ML-r2SCAN+D4 gives Sc3AlC3 [Pmma] a G of 78 GPa.

ML-r2SCAN meta-GGA gives the neutral point defect V_S in tetragonal Na8Ti7CrS16 [P-4, #81] (S-rich) a formation energy of 3.91 eV.

ML-r2SCAN meta-GGA predicts that Ta3Zn on amorphous HfSiO4 with 4.5 O/nm² between them (remark: a learned potential made the glass; this method failed a lab check) has an effective work function (EWF) of 4.38 eV.

ML-r2SCAN+rVV10 with HSE06 band edges predicts that the point defect La_Ba in monoclinic BaB2Se4 [Cc, #9] (in the growth regime where the defect forms most readily) (remark: further charges may be stable) has a ΔHf (EF = E_VBM + Eg/2) of 1.35 eV.